TaPd2Te3 (P2_1/m), neutral vacant tellurium site (VTe), Te-rich by ML-r2SCAN => E_f 1.92 eV